Properties predicted by machine learning for materials that may not exist (not first-principles results):

Within ML-DFT (r2SCAN), amorphous Fe48B38Sn14 (remark: a learned potential made the glass) is found to have a formation energy relative to the pure elements of 0.16 eV per atom.

Within ML-r2SCAN+rVV10, amorphous Sb$_{33}$W$_{50}$Se$_{17}$ (remark: a learned potential made the glass) is found to have a formation energy relative to the pure elements of 0.20 eV per atom.

amorphous Ge$_{39}$As$_{11}$S$_{35}$Se$_{15}$ was studied in ML-r2SCAN+rVV10 (remark: a learned potential made the glass), where its formation energy relative to the pure elements equals -0.15 eV per atom.

amorphous 50.6TiO$_2$-17.6Ta$_2$O$_5$-31.8HfO$_2$ (mol%) was studied in ML-r2SCAN+rVV10 (remark: a learned potential made the glass), where its formation energy relative to the pure elements equals -3.31 eV per atom.

amorphous 38.2Al$_2$O$_3$-24.4Bi$_2$O$_3$-37.4BaO (mol%) was studied in ML-r2SCAN+rVV10 (remark: a learned potential made the glass), where its formation energy relative to the pure elements equals -2.66 eV per atom.

amorphous Al51Se38Te11 was studied in ML-r2SCAN+rVV10 (remark: a learned potential made the glass), where its formation energy relative to the pure elements equals -0.67 eV per atom.

amorphous 50TiO$_2$-45ZrO$_2$-5BaO (mol%) was studied in ML-r2SCAN+rVV10 (remark: a learned potential made the glass), where its formation energy relative to the pure elements equals -3.49 eV per atom.

Within ML-DFT (r2SCAN), amorphous Si$_{78}$B$_9$Cu$_{13}$ (remark: a learned potential made the glass) is found to have a formation energy relative to the pure elements of 0.28 eV per atom.